crystal & space group & theory & reflectivity (450 nm) [%] \\
\hline
Ti3NbSn2H2 & P3m1 & ML-r2SCAN & 47 \\
Dy$_{2}$Hf$_{5}$Ti$_{3}$Cu$_{5}$Mo$_{5}$ & R3m, rhombohedral & ML-r2SCAN & 55 \\
Ca$_{2}$Cu$_{2}$Bi$_{10}$Se$_{3}$S$_{12}$ & R$\bar{3}$m, rhombohedral & ML-r2SCAN+rVV10 & 46 \\
BaRhAl$_{6}$ & P4/mmm, tetragonal & ML-r2SCAN & 51 \\